Surrogate-model predictions

ML-predicted r²SCAN+rVV10 predicts that a film of cubic Au (110) on orthorhombic Y3Ge5 (010) has a work of separation (WoS) of 2.4 J/m^2.
ML-predicted r²SCAN+rVV10 predicts that a film of hexagonal TiB2 (0001) on tetragonal SnO (001) (remark: this method failed a lab check: work of separation) has a work of separation (WoS) of 1.9 J/m^2.
ML-predicted r²SCAN+rVV10 predicts that a film of cubic LiZn (110) on cubic Ag2O (110) (remark: this method failed a lab check: work of separation) has a work of separation (WoS) of 2.8 J/m^2.
ML-predicted r²SCAN+rVV10 predicts that Fd-3m Lu2Ti2O7(100) on F-43m BeS(100) has a work of separation (WoS) of 1.5 J/m^2.
ML-predicted r²SCAN+rVV10 predicts that Pmmn Cu3Al(001) on P4/mmm TiAl(001) has a work of separation (WoS) of 3.8 J/m^2.
ML-predicted r²SCAN+rVV10 gives a film of tetragonal TaNi2 (110) on cubic Si (111) (remark: this method failed a lab check: work of separation) a work of separation (WoS) of 3.7 J/m^2.
ML-predicted r²SCAN+rVV10 gives a film of monoclinic LaTaO4 (001) on rhombohedral ZnSnO3 (11-20) a work of separation (WoS) of 1.8 J/m^2.
ML-predicted r²SCAN+rVV10 predicts that a film of cubic TmAu (100) on tetragonal CoPt (001) has a work of separation (WoS) of 4 J/m^2.
ML-predicted r²SCAN+rVV10 predicts that a film of cubic YSb (100) on cubic Cu15Si4 (100) has a work of separation (WoS) of 1.6 J/m^2.
ML-predicted r²SCAN+rVV10 gives a film of cubic MgCu2 (110) on hexagonal SrPd5 (0001) a work of separation (WoS) of 3.6 J/m^2.
ML-predicted r²SCAN+rVV10 gives I4/mmm BaO2(001) on R-3 La4Ti3O12(10-14) a work of separation (WoS) of 0.8 J/m^2.
ML-predicted r²SCAN+rVV10 gives CoAl(110) on PtCoO2(01−12) (delafossite structure) (remark: this method has passed no lab check, and failed one on pairs that react) an interfacial cleavage energy of 2.9 J/m^2.